Zr3Sr4Se5O5 (P3_1, trigonal) / ML-r2SCAN / bulk modulus K: 68 GPa
Al3AgAs2Te2 (P-4m2, tetragonal) / ML-r2SCAN / bulk modulus K: 59 GPa
Mn5Te3 (Fd-3m, cubic) / ML-r2SCAN / bulk modulus K: 39.6 GPa
ULa2N3 (C2/m, monoclinic) / ML-r²SCAN+rVV10 / bulk modulus K: 149 GPa